Machine-learning estimates, not calculations

V(C)-mediated Sr(C) diffusion in 4H-silicon carbide in P6₃mc, hexagonal (2+ charge state) was studied in surrogate r2SCAN, where its migration barrier equals 4.72 eV.